A fitted model's guesses for known or invented materials

Crystal & Symmetry & Case & Method & Remark & Result \\
\hline
CaMnScSi$_3$ & R3 & - & ML-r2SCAN meta-GGA & - & predicted bandgap 0.00 eV \\
ZnCdCaF$_6$ & P4$_2$nm & (110) surface plane & ML-r2SCAN meta-GGA & - & VBM depth below vacuum 8.19 eV \\
Mn$_2$Hf & P6$_3$/mmc & - & ML-r2SCAN meta-GGA & without LO-TO splitting & top zone-centre optical mode 324 1/cm \\
AgZn$_7$ & Fm$\bar{3}$m & interstitial zinc (Zn$_{i}$) diffusion, path: the easiest & ML-r2SCAN on a learned potential's paths & - & diffusion energy barrier 0.01 eV \\
GaCsSbH & P3m1 & (01$\bar{1}$4) surface plane, from the bulk band edges & ML-r2SCAN+rVV10 & - & VBM depth below vacuum 3.54 eV \\
Zr$_2$NpK$_2$S$_6$ & C2/m & - & ML-HSE06 hybrid DFT & - & predicted bandgap 0.00 eV \\
Os(0001)/SrO(001) interface & - & - & ML-r2SCAN+rVV10 & this method failed a lab check & interface separation energy 0.96 J/m2 \\
Rh$_{17}$Ru$_4$Ga$_{14}$Ca$_7$ & C2 & (021) surface plane & an ML model of the study of adsorption in HSE06 (starting from r2SCAN's structures) & - & HSE06 adsorption energy of H -0.99 eV \\